Compound  Symmetry  Theory  Poisson coefficient
Hf2In5Ag4W  P4/mmm, No. 123  ML-r2SCAN  0.332
CaMg2Ga9  R-3m, No. 166  ML-r2SCAN  0.413
Ho3Co2Pt2  C2/m, No. 12  ML-r2SCAN  0.347
Ge2Sb2Te3  R-3m  ML-r2SCAN+rVV10  0.327
Sr2AgAuSb2  P-6m2  ML-r2SCAN+rVV10  0.252
La3Ga5Ag2Sn3Rh  R3m, No. 160  ML-r2SCAN  0.325
Ta9TiNb2Cr8  P-1  ML-r2SCAN  0.345
Sr2MnSi3  Im-3  ML-r2SCAN  0.198
Y2Cu2AsPO10  P-1, No. 2  ML-r2SCAN  0.306
TiTaWMo  F-43m, No. 216  ML-r2SCAN  0.384
LaCo4Ga4  P4_2/n, No. 86  ML-r2SCAN  0.297
TiNiGa  P-62m, No. 189  ML-r2SCAN  0.280
ScRhPdGa  Pmmm  ML-r2SCAN  0.378
Mg3ZnSe4  Pmn21  ML-r2SCAN+rVV10  0.345
Cr3MnAs4  Pm, No. 6  ML-r2SCAN  0.186
Mg3Mo3SeSN2  P-3m1, No. 164  ML-r2SCAN  0.259
LaIrTi2  I4/m, No. 87  ML-r2SCAN  0.364
CoPt4Zn3  P4/mmm, No. 123  ML-r2SCAN  0.335
In2PdWO8  Cmmm, No. 65  ML-r2SCAN+U  0.326
ScRuPt2  Fm-3m  ML-r2SCAN  0.327
K6Na15Rb18H  Pm-3, No. 200  ML-r2SCAN  0.285
Y2MgPt4Ge3  P-4m2, No. 115  ML-r2SCAN  0.417
MoRhZn2  Fm-3m, No. 225  ML-r2SCAN  0.364
Zr5TiBi3Sb  P-42_1m, No. 113  ML-r2SCAN  0.306